At the ML-r2SCAN+SOC level, GaPtHfLi [F-43m, #216] shows a r2SCAN band gap with spin-orbit coupling of 1.5 eV.

According to ML-r2SCAN meta-GGA, the (1 1 0) surface of InCuTeO6 [P4_2nm, #102] has a filled surface-state level above Ev of 0.21 eV.